Co3CuAg4 (space group P4/mmm) / ML-r2SCAN meta-GGA / longitudinal sound velocity: 4.33 km s⁻¹
K4CeEuF8 (space group P1) / ML-r2SCAN meta-GGA / longitudinal sound velocity: 4.00 km s⁻¹
HfTi3Sn2C2 (space group P3m1) / ML-r2SCAN meta-GGA / longitudinal sound velocity: 5.92 km s⁻¹
La2Zn4Ga3Sn (space group P-4m2) / ML-r2SCAN meta-GGA / longitudinal sound velocity: 4.20 km s⁻¹
Cu3SnO4 (space group I-42m) / ML-r2SCAN meta-GGA / longitudinal sound velocity: 4.99 km s⁻¹
MgHg2Se3 (space group No. 44) / ML-r2SCAN+rVV10 / longitudinal sound velocity: 3.28 km s⁻¹
Nb2HfTe4 (space group No. 14) / ML-r2SCAN+rVV10 / longitudinal sound velocity: 3.39 km s⁻¹
ScZr6W (space group P4/mmm) / ML-r2SCAN meta-GGA / longitudinal sound velocity: 4.39 km s⁻¹